| compound | symmetry | system | theory | remark | result |
|---|---|---|---|---|---|
| RuZn | Pm-3m | - | ML-HSE06 | - | estimated energy gap 0.0 eV |
| AgLi2PSe4 | P6_3/mcm | - | ML-r2SCAN | - | low-frequency dielectric constant 12 |
| YNbO4 | C2/c | - | ML-r2SCAN | - | r2SCAN-BTE orientationally averaged lattice thermal conductivity at 300 K in the isotopically pure limit 5 W m⁻¹ K⁻¹ |
| CaBiAgF6 | P3 | - | ML-r2SCAN | without LO-TO splitting | highest optical phonon frequency at Γ 412 cm-1 |
| C2/c ZnSiO3(100) on I-42d SiO2(101), fit 2 | - | - | ML-r2SCAN+rVV10 with HSE06 band edges | - | valence band offset (ZnSiO3 relative to SiO2) 0.9 eV |
| K3Y3US8 | R-3m | - | ML-r2SCAN+rVV10 | - | me* 4 mₑ |
| Fe2Ir | Cmcm | - | ML-r2SCAN | - | plasma energy ħω_p 4.9 eV |
| Co5ZnB2 | I4/mcm | neutral vacancy on the B sublattice, B-rich | ML-r2SCAN | - | ΔEf 1.4 eV |
| IrP3(100)/DyNiSb(100) stack | - | - | ML-r2SCAN+rVV10 | this method failed a lab check | ideal work of separation 2.2 J/m² |
| Y2Au2Zn3 | C2/m | - | ML-r2SCAN | - | estimated energy gap 0.0 eV |
| C3H7NO2S | P2_1/c | H vacancy hopping, ion charge: 1, path: the easiest | ML-r2SCAN+rVV10 on a learned potential's paths | - | activation energy for migration 0.6 eV |
| Be15CrO16 | P-4m2 | - | ML-r2SCAN+U | - | formation energy per atom -2.9 eV/atom |